{"formula": "La₅ZrGa₃Ag", "sg": "Pmc2₁", "xc": "ML-r2SCAN meta-GGA", "estimated band gap Eg [eV]": 0.00}
{"formula": "Sb₂TmAg₄O₈", "sg": "Cmmm", "xc": "ML-r2SCAN meta-GGA", "K0 [GPa]": 127}
{"formula": "NiBe₆", "sg": "R3̄", "xc": "ML-r2SCAN meta-GGA", "K0 [GPa]": 137}
{"formula": "Ba₅As₆P₄Se₂₀", "sg": "P42₁2", "xc": "ML-r²SCAN+rVV10", "elastic shear modulus [GPa]": 11.6}
{"formula": "Ba₇ZnFe₈As₁₆O₄₄", "sg": "Pm", "xc": "ML-r²SCAN+U", "K0 [GPa]": 62}
{"formula": "ordered Mg₀.₂Zn₀.₈Se", "sg": "R3m", "case": "Se on the Zn site (Se_Zn), at the defect's most favorable μ limit", "xc": "ML-r²SCAN+rVV10 with HSE06 band edges", "remark": "further charges may be stable", "formation energy ΔEf with the Fermi level at the center of the bandgap [eV]": 1.75}
{"formula": "KAg₂BiS₃", "sg": "R3m", "xc": "ML-r2SCAN meta-GGA", "mh [m₀]": 0.71}
{"formula": "La2In2Ir5", "sg": "R-3m", "xc": "ML-r2SCAN meta-GGA", "estimated band gap Eg [eV]": 0.00}